Throughout this document, values are a machine-learned model's estimates of what the named functional would produce, not calculations or measurements. Some random noise has been added.

Within ML-HSE06, the neutral-pair binding energy (positive when the pair is more stable than its separate neutral parts) for the 1NN complex of a single Bi atom replacing O with interstitial Hf in rutile SnO2 comes to -0.2 eV.
Entry for a substitutional Al atom in the interfacial region of YIr (relaxed from COD 1523282)/Si(001) (remark: an idealized interface): ML-r2SCAN bulk-to-interface segregation energy = about -1.5 eV.
For a substitutional Mg atom at the junction of Tl (hcp) and Ge(111) (remark: an idealized interface), the energy of segregation (dopant at the optimal interface site minus dopant in the semiconductor) at the ML-r2SCAN level of theory is -0.9 eV.
At the ML-r2SCAN+rVV10 level, the relaxed separation work for Sn(100)/TaN(110) (rock salt structure) with N at 1.38 monolayer coverage between film and substrate (remark: this method has passed no lab check, and failed one on pairs that react) is 0.6 J/m2.
Our ML-HSE06 estimate of the total vacancy-dopant binding energy for a dopant-vacancy complex of composition Sn3BiV in germanium (remark: all defects neutral) is 3.0 eV.
For C occupying one O site as a nearest neighbour of a single W interstitial in tetragonal SrTiO3 (remark: all defects neutral), the defect-defect binding energy expected from ML-HSE06 is 4.62 eV.
Result for RhSi on SiGe(001) with Be at a site normally held by Si at the interface (remark: an idealized interface), ML-r2SCAN level, minimum segregation energy (interface minus semiconductor interior, at the most favourable site): -1.1 eV.
The ML-HSE06 data give the defect-defect binding energy for the first-neighbour pair formed by one Fe atom in place of a host Ge atom and the Mn_i defect in SiGe (remark: all defects neutral) as 2.1 eV.
If you need the pair binding energy for In2O3 with Te occupying one O site sitting right next to the Au interstitial (remark: all defects neutral), ML-HSE06 gives 0.1 eV.
Within the ML-r2SCAN+rVV10 approximation, the interfacial work of separation for Al-ended 211 MAX-type Ti2AlN(0001) coated with TiAl(101), with 4.7e14 Si atoms per square centimetre at the boundary (remark: this method has passed no lab check, and failed one on pairs that react) takes the value about 2.59 J/m².
We consider Hf at an interstitial site at the interface of Si(110) with an overlayer of Sr5Ge3 (remark: an idealized interface), for which the ML-r2SCAN segregation energy (best interface site versus semiconductor bulk, negative values favour pile-up) is -1.77 eV.
With the ML-HSE06 functional, the pair binding energy for a pair of adjacent defects in SiGe (F-43m) comprising Ga on the Ge sublattice and Cu on the Ge sublattice (remark: all defects neutral) works out to 0.7 eV.
The ML-HSE06 prediction for the total binding energy (fully separated minus clustered, neutral charge states throughout) of the B3SnV complex in silicon is about 2.9 eV.
ML-HSE06 pair binding energy (neutral charge states, negative if unbound) for interstitial Fe immediately neighbouring one Mn atom in an interstitial position in HfO2 (Pca21): 0.4 eV.
